compound & space group & method & 400–700 nm absorption cross section per volume of a sphere in water in the small-particle limit [μm²/μm³] \\
\hline
Tm4GaSn2S7 & Pm & ML-r2SCAN+rVV10 & 12.7 \\
SrRh$_2$Fe$_9$ & P6/mmm, hexagonal & ML-DFT (r2SCAN) & 14.7 \\